These calculated values have been blurred a little, so none is exact.

The approximate r²SCAN functional places the solute segregation energy ΔE_seg referenced to a bulk-like site in Ge for substitutional In on the Ge site at the GaAs/Ge(110) interface (1.46×10¹⁴ per cm²) at -0.18 eV.
Method: approximate HSE06; property: association energy (Si_B^{0} + V_N^{-1} → (Si_B-V_N)^{-1}, energy released on pairing); structure: Si on B's site next to a vacancy of N in BN (F-43m) (remark: v_N can rearrange into a lower defect); value: about 6.2 eV.
[approximate r²SCAN+rVV10 with HSE06 band edges] The VBO (bottom layer relative to the top layer) for a vertical HfNCl/PtSe2 heterostructure of monolayers (remark: this method failed a lab check: barrier for holes) is 2.1 eV.
Approximate HSE06 predicts the association energy (Sn_Ga^{+1} + V_N^{+1} → (Sn_Ga-V_N)^{+2}, energy released on pairing) for Sn on Ga's site next to a vacancy of N in wurtzite GaN (P63mc) to be about 0.0 eV.
With exchange and correlation described by approximate PBE0, the ε(0/-1) − Ev for the O vacancy adjacent to Hf-site Mg in ferroelectric orthorhombic hafnium oxide is about 5.0 eV.
Approximate HSE06 predicts the highest saddle-point energy for solute jumps for O-vacancy-assisted migration of O-site Cl in hexagonal lanthanum oxide (q=+1) (remark: If the spin changes on the way, to 2 unpaired electrons, the barrier in r2SCAN could be as low as 2.40 eV; If the spin changes on the way, to 2 unpaired electrons, the barrier in HSE06 could be as low as 2.57 eV) to be about 2.07 eV.
Property: ideal work of separation (W_sep); system: Pnnm In4Se3(010) on I41/amd Mg2NF(001); approximate r²SCAN+rVV10 value: about 0.68 J/m^2.
In this work, the metastable Ec − ε(-3/-4) for C on Al's site next to C on Al's site in α-Al2O3 (R-3c) (remark: C_Al–C_Al(-4) may not be converged) at the approximate HSE06 level is 2.3 eV.
If approximate HSE06 is used for In-site Mg adjacent to In-site Hf in bixbyite indium oxide, the resulting association energy (neutral defects, energy released on pairing) is about 2.51 eV.
Density functional theory with approximate r²SCAN puts the solute segregation energy ΔE_seg referenced to a bulk-like site in Ge for substitutional In on the Ge site at the GaAs/Ge(110) interface (1.46×10¹⁴ per cm²) at about -0.15 eV.
In the approximate PBE0 description of F on O's site next to N on O's site in β-Ga2O3 (C2/m), the ε(+1/0) − Ev is 2.15 eV.
With the approximate HSE06 functional, the Ec − ε(+3/+2) for C-site Cl in zinc blende silicon carbide works out to about 0.79 eV.
Note that the approximate r²SCAN segregation energy from bulk GaSb for substitutional Bi on the Sb site at the InAs/GaSb(001) interface (1.33×10¹⁴ per cm²) is about 0.0 eV.
The short answer is that the approximate PBE0 association energy (Y_Hf^{-1} + Cu_i^{+3} → (Y_Hf-Cu_i)^{+2}, energy released on pairing) for an interstitial Cu atom adjacent to Hf-site Y in monoclinic hafnium oxide (P2_1/c) is 1.0 eV.
In this work, the CBO (top layer relative to the bottom layer) for a vertical CaI2/WSi2N4 heterostructure of monolayers at the approximate r²SCAN+rVV10 with HSE06 band edges level is about 0.2 eV.
The p-type SBH that approximate r²SCAN+rVV10 with HSE06 band edges assigns to monolayer phosphorene on ZrC(100) (remark: this method failed a lab check: a barrier's change between two contacts, against spectra) is 1.39 eV.
Our approximate r²SCAN estimate of the ε(+2/+1) − Ev for the N vacancy adjacent to Ga-site Fe in gallium nitride is 0.38 eV.
